Surrogate-model predictions for real and hypothetical materials (not simulated directly)

We ran ML-HSE06 + spin-orbit coupling on the interface of In$_{0.625}$Al$_{0.375}$As$_{0.9375}$Sb$_{0.0625}$ with CdSe, (001) orientation, at the in-plane lattice constant of GaAs (remark: this method failed a lab check) and found that its band offset CBM(second layer) − CBM(first layer) is -0.53 eV.
When Tb$_2$BC(10$\bar{1}$) in C2/m, no. 12 is calculated with ML-r²SCAN, the vacuum work function is 3.05 eV.
When N on O's site in KSr3LiMn2O8 in I4/mmm is calculated with ML-HSE (remark: further charges may be stable), the acceptor level (-1/0) above E$_v$ is 2.02 eV.
We ran ML-r²SCAN with HSE06 band edges on a F-on-Se antisite ($\mathrm{F_{Se}}$) in yttrium selenide fluoride in P4/nmm, no. 129 (remark: further charges may be stable) and found that its donor level (0/+1) above E$_v$ is 1.95 eV.